| formula | space group | theory | bulk modulus [GPa] |
|---|---|---|---|
| IrCu$_3$N | No. 221 | ML-DFT-r2SCAN | 216 |
| CaAu$_2$Ag$_4$ | No. 139 | ML-DFT-PBEsol | 101 |
| Ca$_2$Pd | No. 140 | ML-DFT-r2SCAN | 39 |
| Zr$_2$Ru$_{12}$P$_7$ | No. 174 | ML-DFT-r2SCAN | 259 |
| Bi$_4$AlTe$_6$ | No. 9 | ML-r2SCAN+rVV10 | 25 |
| Ti$_4$AlAgC$_2$ | No. 187 | ML-DFT-r2SCAN | 143 |
| Mo6AgPt | Cmmm | ML-DFT-r2SCAN | 241 |
| Ca$_4$Au$_3$Sn | No. 25 | ML-DFT-r2SCAN | 48 |
| Li$_4$Si$_3$Se$_8$ | No. 166 | ML-DFT-r2SCAN | 31 |
| Ca$_7$AcHf$_{14}$In$_3$Bi$_7$ | No. 63 | ML-DFT-r2SCAN | 63 |
| Hf$_2$Zr$_6$N$_7$ | No. 225 | ML-DFT-r2SCAN | 246 |
| Ca$_2$AlGa$_2$ | No. 19 | ML-DFT-r2SCAN | 48 |